ML-r2SCAN+rVV10 predicts that tetragonal Ca2MgN4 in P-4m2 has a density of 2.66 g/cm³.